Surrogate-model predictions

ML-estimated r2SCAN+rVV10 run on Pm-3m LaCd(110) on P4mm BaTiO3(100) (remark: this method failed a lab check: work of separation) finished: ideal work of separation (W_sep) = 2.5 J/m²